crystal & theory & remark & work of separation [J/m²] \\
\hline
fcc Rh (100)/hexagonal CdSe (0001)A stack & ML-r2SCAN+rVV10 & this method failed a lab check & 2.2 \\
tetragonal MgF$_{2}$ (101)/orthorhombic CrB (010) stack & ML-r2SCAN+rVV10 & this method failed a lab check & 1.3 \\
orthorhombic V$_{2}$B$_{3}$ (111)/cubic VH$_{2}$ (110) stack, coincidence cell 3 & ML-r2SCAN+rVV10 & this method failed a lab check & 3.2 \\
orthorhombic SrV$_{2}$O$_{6}$ (100)/orthorhombic BaSiN$_{2}$ (010) stack & ML-r2SCAN+rVV10 & this method failed a lab check & 0.7 \\
rock-salt HoS (100)/monoclinic ScAl$_{3}$N$_{4}$ (010) [wurtzite (11-20)] stack & ML-r2SCAN+rVV10 & this method failed a lab check & 1.2 \\
rhombohedral Ba$_{2}$NF (10$\bar{1}$4)/tetragonal CuInSe$_{2}$ (101) stack & ML-r2SCAN+rVV10 & this method failed a lab check & 1.0 \\
hexagonal Ta$_{4}$AlC$_{3}$ (0001)/orthorhombic Ba$_{2}$ZnAs$_{2}$ (010) stack & ML-r2SCAN+rVV10 & this method failed a lab check & 1.4 \\
cubic MgAl$_{2}$O$_{4}$ (110)/cubic PbS (110) stack & ML-r2SCAN+rVV10 & this method failed a lab check & 0.9 \\
hexagonal Ru (0001)/monoclinic Ag$_{2}$SiS$_{3}$ (001) stack & ML-r2SCAN+rVV10 & this method failed a lab check & 1.7 \\
orthorhombic Ru$_{5}$Si$_{3}$ (010)/orthorhombic SrBi$_{2}$Ta$_{2}$O$_{9}$ (100) stack & ML-r2SCAN+rVV10 & this method failed a lab check & 2.1 \\
cubic LaB$_{6}$ (111)/hexagonal BeO (11$\bar{2}$0) stack, coincidence cell 2 & ML-r2SCAN+rVV10 & this method failed a lab check & 0.6 \\
trigonal GaPO$_{4}$ (10$\bar{1}$2)/hexagonal LaCu$_{2}$ (10$\bar{1}$1) stack & ML-r2SCAN+rVV10 & this method failed a lab check & 2.6 \\
orthorhombic CaB$_{2}$O$_{4}$ (001)/orthorhombic YAlO$_{3}$ (100) stack & ML-r2SCAN+rVV10 & this method failed a lab check & 1.1 \\
cubic TaC (100)/rock-salt KI (100) stack & ML-r2SCAN+rVV10 & this method failed a lab check & 0.4 \\
cubic ZrO$_{2}$ (110)/orthorhombic TiSi (001) stack & ML-r2SCAN+rVV10 & this method failed a lab check & 1.8 \\
Fd-3m LaRu2(111) on I4/mmm PbF4(001) & ML-r2SCAN+rVV10 & this method failed a lab check & 4.9 \\
pyrochlore Ca$_{2}$Nb$_{2}$O$_{7}$ (110)/tetragonal CaMoO$_{4}$ (001) stack & ML-r2SCAN+rVV10 & this method failed a lab check & 0.7 \\
rhombohedral NaBiO$_{3}$ (0001)/tetragonal Cu$_{2}$CdSiTe$_{4}$ (001) stack & ML-r2SCAN+rVV10 & this method failed a lab check & 0.7 \\
orthorhombic Ir$_{3}$Si$_{4}$ (100)/orthorhombic AlGaN$_{2}$ (010) [wurtzite (10-10)] stack & ML-r2SCAN+rVV10 & this method failed a lab check & 2.9 \\
Fm-3m HgF2(110) on Fd-3m MgCu2(100) & ML-r2SCAN+rVV10 & this method failed a lab check & 3.5 \\
I4/mmm Pr2O2Te(103) on I-42d ZnGeAs2(110) & ML-r2SCAN+rVV10 & this method failed a lab check & 0.7 \\
P63/mmc Tm(0001) on Fm-3m SrF2(111) & ML-r2SCAN+rVV10 & this method failed a lab check & 0.8 \\
Pm-3m ScPt(110) on P-4m2 Ga2AsP(112) [zincblende (110)], fit 3 & ML-r2SCAN+rVV10 & this method failed a lab check & 1.9 \\
fcc Al (110)/cubic CeO$_{2}$ (110) stack & ML-r2SCAN+rVV10 & this method failed a lab check & 2.4 \\
chalcopyrite-type CuPN$_{2}$ (101)/tetragonal HfO$_{2}$ (100) stack & ML-r2SCAN+rVV10 & this method failed a lab check & 1.7 \\
cubic FeNi$_{3}$ (110)/monoclinic LuTaO$_{4}$ (11$\bar{1}$) stack & ML-r2SCAN+rVV10 & this method failed a lab check & 1.6 \\
cubic HfN (100)/cubic CaS (100) stack & ML-r2SCAN+rVV10 & this method failed a lab check & 0.8 \\
orthorhombic Si$_{2}$N$_{2}$O (010)/2H-AgAlO$_{2}$ (11$\bar{2}$0) stack & ML-r2SCAN+rVV10 & this method failed a lab check & 2.3 \\
Fm-3m CaF2(111) on Fm-3m Cu(100), fit 4 & ML-r2SCAN+rVV10 & this method failed a lab check & 0.6 \\
hexagonal LaBr$_{3}$ (10$\bar{1}$1)/rock-salt TbAs (100) stack & ML-r2SCAN+rVV10 & this method failed a lab check & 0.4 \\
monazite NdPO$_{4}$ (001)/WC-type ZrTe (10$\bar{1}$0) stack & ML-r2SCAN+rVV10 & this method failed a lab check & 0.4 \\
orthorhombic LaOS (110)/tetragonal CdZnTe$_{2}$ (100) [zincblende (110)] stack & ML-r2SCAN+rVV10 & this method failed a lab check & 0.5 \\